According to ML-RPBE, MnO3(211) surface (Pm-3m) has an adsorption energy of N by RPBE of 2.03 eV.

According to ML-r2SCAN meta-GGA, W3GaZn(001) surface (I4mm) has a surface energy of 1.19 J/m².

At the ML-r²SCAN+rVV10 level, the RhTe2/monolayer phosphorene contact shows a unrelaxed work of separation of 0.34 J/m².

At the ML-r2SCAN meta-GGA level, a single hafnium impurity atom in Au shows a heat of solution from its element of -1.80 eV.

At the ML-r²SCAN+rVV10 level, LiAl2SbTe2(001) surface (I-4m2) shows an ionization energy of 4.01 eV.

According to ML-r²SCAN+rVV10, Y6Sn3Sb5Te2 (Pmc21) has a shear modulus of 39.9 GPa.

At the ML-r²SCAN+rVV10 level, BaHfTeSe2 (Pnma) (remark: without LO-TO splitting) shows a highest zone-center phonon of 233 cm⁻¹.

At the ML-r²SCAN+rVV10 level, BaCu2SnS4 (P3121) shows a formation energy of -0.95 eV per atom.

At the ML-r²SCAN with HSE06's shift level, amorphous Ta0.38La0.28Ge0.18Ba0.16O1.89 (remark: a learned potential made the glass; this method failed a lab check) shows an estimated Tauc gap of 5.18 eV.

At the ML-r2SCAN meta-GGA level, amorphous Al48As39Y13 oxynitride with 7% N (remark: a learned potential made the glass) shows a formation energy of -2.66 eV/atom.

According to ML-r2SCAN meta-GGA, (Mg,W)Ox-inserted amorphous SiO2/HfO2 (inserted cations: 50% Mg, 50% W) (remark: a learned potential made the glass; this method failed a lab check; the HfO2 is largely crystalline) has a threshold shift of -0.200 V.

At the ML-r²SCAN+rVV10 level, C(111) (Fd-3m) with a NbTe2(20-1) (C2/m) overlayer, lattice match 2 (remark: this method failed a lab check) shows a work of separation of 1.67 J/m².

At the ML-r2SCAN meta-GGA level, a solid solution of mercury in gold at a temperature of 700 K shows a free energy of segregation to grain boundaries of -0.26 eV.

At the ML-r²SCAN+rVV10 with HSE06 band edges level, IrSi(011) (Pnma) on top of BaCu2Se2(001) (Pnma) (remark: this method failed a lab check) shows an electron barrier of 1.17 eV.

According to ML-r²SCAN with HSE06 band edges, Zn on 4H-SiC(000-1) (remark: this method failed a lab check) has an electron barrier of 2.69 eV.

According to ML-r2SCAN meta-GGA, HfZrTi2(010) surface (Cmcm) has an adsorption energy of H by r2SCAN of -1.09 eV.